Estimated by a model fitted to DFT

ML-estimated r2SCAN+rVV10 run on triclinic Nb2Se9 (010)/monoclinic Ga2O3 (100) finished: work of separation = 0.28 J/m^2
ML-estimated r2SCAN+rVV10 run on cubic Fe (110)/trigonal BaMg2Bi2 (10-11) (remark: this method failed a lab check: work of separation) finished: work of separation = 1.48 J/m^2
ML-estimated r2SCAN+rVV10 run on Pm-3m Ti3AlN(100) on Fm-3m Au(100) finished: work of separation = 3.81 J/m^2
ML-estimated r2SCAN+rVV10 run on orthorhombic SrZrO3 (001)/rhombohedral NaLuS2 (10-14) finished: work of separation = 0.84 J/m^2